Estimates from a network trained on simulations (not simulated directly)

Formula & Symmetry & Method & Log moment slope with log volume \\
\hline
La$_2$MnO$_6$ & P4$_2$/mnm, No. 136 & ML-r2SCAN+U & 0.80 \\
Ba$_2$GdCu$_5$S$_6$ & P2$_1$, No. 4 & ML-DFT (r2SCAN) & -0.02 \\
Ba$_4$Mn$_3$O$_7$(GeO$_3$) & Amm2, No. 38 & ML-r2SCAN+U & 0.19 \\
Ba$_3$RaCr$_2$F$_{12}$ & R3, No. 146 & ML-r2SCAN+U & 0.02 \\
SrAgRu$_2$O$_8$ & C2/m, No. 12 & ML-DFT (r2SCAN) & 0.07 \\
Zr$_4$CoZn$_3$ & P4/mmm, No. 123 & ML-DFT (r2SCAN) & 1.18 \\
Mn$_{16}$MoSi$_{15}$O$_{48}$ & P1, No. 1 & ML-r2SCAN+U & 0.06 \\
Na$_2$Ni$_3$SeS$_6$ & Amm2, No. 38 & ML-DFT (r2SCAN) & 0.48 \\
TiCoRhSi & F-43m, No. 216 & ML-DFT (r2SCAN) & 0.41 \\
Zr$_{24}$Mo$_{12}$C$_{12}$N$_{23}$ & P222, No. 16 & ML-DFT (r2SCAN) & 4.57 \\
FeCoH$_9$Pd$_2$F$_3$ & P6$_3$/mmc, No. 194 & ML-r2SCAN+U & 0.15 \\
Ce$_2$Mg$_6$ZrFe$_9$Ag$_2$ & Fm-3m, No. 225 & ML-DFT (r2SCAN) & 0.76 \\